trigonal Ca3Sn2O7 (space group P-3) by ML-r2SCAN+U -> modulus of rigidity 62 GPa
trigonal TlGeSbO6 (space group P312) by ML-DFT-r2SCAN -> modulus of rigidity 68 GPa
Rh2Pt6Cu2H5 (space group P-3m1) by ML-DFT-r2SCAN -> modulus of rigidity 66 GPa
Ca3B2SbH9 (space group Fddd) by ML-DFT-r2SCAN -> modulus of rigidity 19.9 GPa
Na2Zn2O3 (space group P21/c) by ML-DFT-r2SCAN -> modulus of rigidity 34.4 GPa
hexagonal MgAu2Ga2 (space group P6_3/mmc) by ML-DFT-r2SCAN -> modulus of rigidity 23.2 GPa
tetragonal CaPdAuGa2 (space group P4/nmm) by ML-DFT-r2SCAN -> modulus of rigidity 19.9 GPa
orthorhombic La2CsAlS5 (space group Cmc2_1) by ML-DFT-r2SCAN -> modulus of rigidity 21.6 GPa
Na3PrTe3 (space group R-3) by ML-DFT-r2SCAN -> modulus of rigidity 13.2 GPa
rhombohedral CaNi2(AsO4)2 (space group R-3) by ML-DFT-r2SCAN -> modulus of rigidity 41.2 GPa
tetragonal La5Al2V3NiRu (space group I4mm) by ML-DFT-r2SCAN -> modulus of rigidity 23.8 GPa
orthorhombic TlAgAs2F14 (space group Imma) by ML-DFT-r2SCAN -> modulus of rigidity 5.9 GPa